Machine-learning estimates, not calculations

I4/mmm La2BiO2(101) on an Im-3m W(111) substrate
functional: surrogate r²SCAN+rVV10
work of separation: 2.45 J/m²

Pnnm PtO2(010) on a F-43m AlSb(110) substrate
functional: surrogate r²SCAN+rVV10
work of separation: 3.71 J/m²

I4/mcm TiSb2(110) on a Fd-3m Ge(110) substrate
functional: surrogate r²SCAN+rVV10
remark: this method failed a lab check: work of separation
work of separation: 1.81 J/m²

P63/mmc PtSb(10-11) on a Pm-3n Mo3Si(110) substrate
functional: surrogate r²SCAN+rVV10
work of separation: 3.89 J/m²

I4/mmm Gd2BiO2(103) on a Pnma Ir3Si4(100) substrate
functional: surrogate r²SCAN+rVV10
work of separation: 1.79 J/m²

I4/mcm Ir3Si(001) on an I4/mmm Na2HgO2(001) substrate
functional: surrogate r²SCAN+rVV10
remark: this method failed a lab check: work of separation
work of separation: 0.69 J/m²

P63/mmc Ta3AlC2(0001) on a Cmc21 Ge2ON2(010) substrate
functional: surrogate r²SCAN+rVV10
remark: this method failed a lab check: work of separation
work of separation: 4.33 J/m²

Fm-3m PtIn2(110) on a P-6m2 WC(10-10) substrate
functional: surrogate r²SCAN+rVV10
work of separation: 2.46 J/m²

Pm-3m LuPd(100) on an I4/mmm NbPd3(001) substrate
functional: surrogate r²SCAN+rVV10
work of separation: 3.56 J/m²

P63/mmc AuSn(0001) on an I-42d CuAlTe2(110) substrate
functional: surrogate r²SCAN+rVV10
remark: this method failed a lab check: work of separation
work of separation: 1.02 J/m²

Fm-3m Co2MnSi(110) on a C2/m In2Ge2O7(110) substrate
functional: surrogate r²SCAN+rVV10
remark: this method failed a lab check: work of separation
work of separation: 1.55 J/m²

Fm-3m Rh(111) on a P63mc BeO(0001)B substrate
functional: surrogate r²SCAN+rVV10
remark: this method failed a lab check: work of separation
work of separation: 1.4 J/m²